Estimates for ideal, clean interfaces

[ML-predicted r2SCAN+rVV10] film of BaMoO4(101) on ScPO4(100): ideal work of separation = 0.64 J m⁻²
[ML-predicted r2SCAN+rVV10] film of HoNiSb(110) on CuInO2(01-12): ideal work of separation = 1.87 J m⁻²
[ML-predicted r2SCAN+rVV10] film of Li(110) on Ir(111): ideal work of separation = 3.3 J m⁻²
[ML-predicted r2SCAN+rVV10] P4/mmm TiAl(001) on Pnma PtSi(011): ideal work of separation = 3.83 J m⁻²
[ML-predicted r2SCAN+rVV10] film of CuAu3(111) on ThOTe(001) (remark: this method failed a lab check: work of separation): ideal work of separation = 0.78 J m⁻²
[ML-predicted r2SCAN+rVV10] film of Cd(10-10) on tetragonal MoO2(100): ideal work of separation = 0.8 J m⁻²
[ML-predicted r2SCAN+rVV10] film of Ac(110) on monoclinic MoO2(100): ideal work of separation = 2.18 J m⁻²
[ML-predicted r2SCAN+rVV10] film of TaSb2(20-1) on PbS(110) (remark: this method failed a lab check: work of separation): ideal work of separation = 0.57 J m⁻²
[ML-predicted r2SCAN+rVV10] film of PdCoO2(0001) on RbYS2(0001) (remark: this method failed a lab check: work of separation): ideal work of separation = 1 J m⁻²
[ML-predicted r2SCAN+rVV10] Fm-3m LaS(100) on Pca21 PtGeSe(010) (remark: this method failed a lab check: work of separation): ideal work of separation = 1.81 J m⁻²
[ML-predicted r2SCAN+rVV10] film of HfC(100) on MgO(100) (remark: this method failed a lab check: work of separation): ideal work of separation = 0.68 J m⁻²
[ML-predicted r2SCAN+rVV10] film of Dy(10-11) on Ta2Se(001): ideal work of separation = 1.64 J m⁻²
[ML-predicted r2SCAN+rVV10] film of ScSb(100) on ScPtSb(100) (remark: this method failed a lab check: work of separation): ideal work of separation = 1.39 J m⁻²
[ML-predicted r2SCAN+rVV10] film of Ir(110) on NiSi(001): ideal work of separation = 4.76 J m⁻²
[ML-predicted r2SCAN+rVV10] film of LaPb3(110) on Fe3Al(100): ideal work of separation = 2.15 J m⁻²
[ML-predicted r2SCAN+rVV10] film of Sn(101) on hexagonal Si3N4(11-20) (remark: this method failed a lab check: work of separation): ideal work of separation = 2.05 J m⁻²
[ML-predicted r2SCAN+rVV10] Cu(001)/zircon-structured HfSiO4(100) (remark: this method failed a lab check: a work of adhesion's change between two substrates): ideal work of separation = 0.92 J m⁻²
[ML-predicted r2SCAN+rVV10] film of CuAl2(211) on CdTe(110) (remark: this method failed a lab check: work of separation): ideal work of separation = 0.77 J m⁻²
[ML-predicted r2SCAN+rVV10] Ta(110)/rutile-structured IrO2(110) (remark: this method has passed no lab check, and failed one on pairs that react): ideal work of separation = 4.99 J m⁻²
[ML-predicted r2SCAN+rVV10] I41md NbP(101) on R-3m CuGaO2(11-20) (remark: this method failed a lab check: work of separation): ideal work of separation = 1.71 J m⁻²
[ML-predicted r2SCAN+rVV10] film of HoTl(100) on TiAl3(101): ideal work of separation = 2.91 J m⁻²
[ML-predicted r2SCAN+rVV10] film of TiSi(110) on Co2MnSn(110): ideal work of separation = 3.1 J m⁻²
[ML-predicted r2SCAN+rVV10] film of CaGe2O5(10-1) on Rb2HgO2(110): ideal work of separation = 0.83 J m⁻²
[ML-predicted r2SCAN+rVV10] Pm-3m Ti3AlN(110) on Pm-3m TbHg(110): ideal work of separation = 3.05 J m⁻²
[ML-predicted r2SCAN+rVV10] AgMg(110) on LiNbO3(11−20) (lithium niobate structure) (remark: this method failed a lab check: a work of adhesion's change between two substrates): ideal work of separation = 1.2 J m⁻²
[ML-predicted r2SCAN+rVV10] film of HfRu(100) on SmSI(0001) (remark: this method failed a lab check: work of separation): ideal work of separation = 1.04 J m⁻²
[ML-predicted r2SCAN+rVV10] film of Zr5Te4(100) on Zn(0001): ideal work of separation = 0.52 J m⁻²
[ML-predicted r2SCAN+rVV10] film of Sc2C(0001) on SrGa4(103): ideal work of separation = 2.24 J m⁻²
[ML-predicted r2SCAN+rVV10] film of Zr3Te(110) on Si3Ge(110) [diamond structure (100)] (remark: this method failed a lab check: work of separation): ideal work of separation = 4.29 J m⁻²
[ML-predicted r2SCAN+rVV10] film of YSi(010) on TlAgTe(001) (remark: this method failed a lab check: work of separation): ideal work of separation = 1.42 J m⁻²
[ML-predicted r2SCAN+rVV10] film of YGa2(0001) on Ti2AlC(0001): ideal work of separation = 3.66 J m⁻²
[ML-predicted r2SCAN+rVV10] film of SrTl(111) on Li(111): ideal work of separation = 1.33 J m⁻²